Neural-network predictions for materials that may not exist

single-layer ZrNCl/Pb (110) interface by ML-r²SCAN+rVV10 with HSE06 band edges (remark: this method failed a lab check) => electron barrier 0.13 eV
single-layer HfSe2/Ta2Se interface by ML-r²SCAN+rVV10 with HSE06 band edges (remark: this method failed a lab check) => electron barrier 0.18 eV
single-layer Bi2Te3/TiS2 interface by ML-r²SCAN+rVV10 with HSE06 band edges (remark: this method failed a lab check) => electron barrier 0.45 eV
monolayer MoSe2 on Ir(100) by ML-r²SCAN+rVV10 with HSE06 band edges (remark: this method failed a lab check) => electron barrier 0.93 eV
monolayer PtTe2 on Nb(100) by ML-r²SCAN+rVV10 with HSE06 band edges (remark: this method failed a lab check) => electron barrier 1.26 eV
single-layer Sb2Te3/Td-WTe2 interface by ML-r²SCAN+rVV10 with HSE06 band edges (remark: this method failed a lab check) => electron barrier 0.29 eV
monolayer SnSe2 on Al(110) by ML-r²SCAN+rVV10 with HSE06 band edges (remark: this method failed a lab check) => electron barrier 0.43 eV
single-layer MoS2/Ta2Se interface by ML-r²SCAN+rVV10 with HSE06 band edges (remark: this method failed a lab check) => electron barrier 0.15 eV
monolayer PtS2 on Ag(110) by ML-r²SCAN+rVV10 with HSE06 band edges (remark: this method failed a lab check) => electron barrier 0.77 eV
single-layer ZrS2/RuAl (110) interface by ML-r²SCAN+rVV10 with HSE06 band edges (remark: this method failed a lab check) => electron barrier 0.57 eV
single-layer BiOI/Fe (110) interface by ML-r²SCAN+rVV10 with HSE06 band edges (remark: this method failed a lab check) => electron barrier -0.60 eV
single-layer PtTe2/NbS2 interface by ML-r²SCAN+rVV10 with HSE06 band edges (remark: this method failed a lab check) => electron barrier 1.03 eV
single-layer antimonene/Tl (0001) interface by ML-r²SCAN+rVV10 with HSE06 band edges (remark: this method failed a lab check) => electron barrier 0.55 eV
single-layer PdS2/Pt (111) interface by ML-r²SCAN+rVV10 with HSE06 band edges (remark: this method failed a lab check) => electron barrier 0.79 eV
monolayer SnS on Pd(100) by ML-r²SCAN+rVV10 with HSE06 band edges (remark: this method failed a lab check) => electron barrier 0.84 eV
monolayer WSe2 on CoSi2(110) by ML-r²SCAN+rVV10 with HSE06 band edges (remark: this method failed a lab check) => electron barrier 0.86 eV
single-layer HfS2/Ru (0001) interface by ML-r²SCAN+rVV10 with HSE06 band edges (remark: this method failed a lab check) => electron barrier 0.41 eV
single-layer MoSi2N4/TaC (100) interface by ML-r²SCAN+rVV10 with HSE06 band edges (remark: this method failed a lab check) => electron barrier 0.01 eV
single-layer SnSe2/As (01-12) interface by ML-r²SCAN+rVV10 with HSE06 band edges (remark: this method failed a lab check) => electron barrier 0.13 eV
single-layer phosphorene/Ir (111) interface by ML-r²SCAN+rVV10 with HSE06 band edges (remark: this method failed a lab check) => electron barrier 0.39 eV
single-layer WSSe (Se side down)/RuAl (110) interface by ML-r²SCAN+rVV10 with HSE06 band edges (remark: this method failed a lab check) => electron barrier 1.00 eV
single-layer SnS/ZrC (100) interface by ML-r²SCAN+rVV10 with HSE06 band edges (remark: this method failed a lab check) => electron barrier 1.19 eV
monolayer HfS2 on Td-WTe2 by ML-r²SCAN+rVV10 with HSE06 band edges (remark: this method failed a lab check) => electron barrier 0.24 eV
monolayer h-BN on Mo(110) by ML-r²SCAN+rVV10 with HSE06 band edges (remark: this method failed a lab check) => electron barrier 2.07 eV
single-layer TiS3/Ni (111) interface by ML-r²SCAN+rVV10 with HSE06 band edges (remark: this method failed a lab check) => electron barrier 0.19 eV
single-layer α-In2Se3 (octahedral In down)/NiAl (110) interface by ML-r²SCAN+rVV10 with HSE06 band edges (remark: this method failed a lab check) => electron barrier -0.15 eV
single-layer α-In2Se3 (tetrahedral In down)/Pb (111) interface by ML-r²SCAN+rVV10 with HSE06 band edges (remark: this method failed a lab check) => electron barrier 0.12 eV
single-layer arsenene/Re (10-10) interface by ML-r²SCAN+rVV10 with HSE06 band edges (remark: this method failed a lab check) => electron barrier 1.01 eV
monolayer Bi2Te3 on Au(111) by ML-r²SCAN+rVV10 with HSE06 band edges (remark: this method failed a lab check) => electron barrier -0.60 eV
single-layer phosphorene/As (0001) interface by ML-r²SCAN+rVV10 with HSE06 band edges (remark: this method failed a lab check) => electron barrier 0.61 eV
monolayer MoSe2 on ZrSiS by ML-r²SCAN+rVV10 with HSE06 band edges (remark: this method failed a lab check) => electron barrier 1.06 eV
monolayer HfSe2 on Tl(10-10) by ML-r²SCAN+rVV10 with HSE06 band edges (remark: this method failed a lab check) => electron barrier 0.18 eV